Predictions of a model fitted to DFT for real and hypothetical materials (not simulated directly):

When the (001) surface of MnAlCrO4 [Imma, #74] (from the bulk band edges) is calculated with ML-HSE, the E_vac − E_CBM is 1.91 eV. We ran ML-r²SCAN on the (001) surface of InSbS [Pbca, #61] (from the bulk band edges) and found that its E_vac − E_CBM is 4.35 eV. When the (010) surface of YGeAs3 [Pna21, #33] (from the bulk band edges) is calculated with ML-r²SCAN, the E_vac − E_CBM is 5.01 eV. When the (10-10) surface of Ba3BN3 [P63/mmc] (from the bulk band edges) is calculated with ML-r²SCAN, the E_vac − E_CBM is 0.80 eV. We ran ML-r2SCAN+U on the (110) surface of MgV4O9 [P4/n, #85] (from the bulk band edges) and found that its E_vac − E_CBM is 3.89 eV. When the (31-1) surface of ordered Sr0.5Ca1.5InBiO6 [Cm, #8] (from the bulk band edges) is calculated with ML-r²SCAN, the E_vac − E_CBM is 4.78 eV. When the (010) surface of Sr4CuTaO8 [Cmmm, #65] (from the bulk band edges) is calculated with ML-HSE, the E_vac − E_CBM is 2.20 eV. When the (110) surface of Ta2O5 [C2/c, #15] (from the bulk band edges) is calculated with ML-r²SCAN, the E_vac − E_CBM is 3.37 eV. We ran ML-HSE on the (01-12) surface of CsTbSe2 [R-3m] (from the bulk band edges) (remark: 4f levels left out) and found that its E_vac − E_CBM is 2.21 eV. When the (111) surface of Pu(ClO3)4 [P42/n] (from the bulk band edges) is calculated with ML-r2SCAN+rVV10, the E_vac − E_CBM is 7.08 eV. When the (112) surface of Ba3ZrO5 [I4/mcm, #140] (from the bulk band edges) is calculated with ML-HSE, the E_vac − E_CBM is -1.14 eV. When the (011) surface of Ba2GeO4 [P21/c, #14] (from the bulk band edges) is calculated with ML-r²SCAN, the E_vac − E_CBM is 0.38 eV.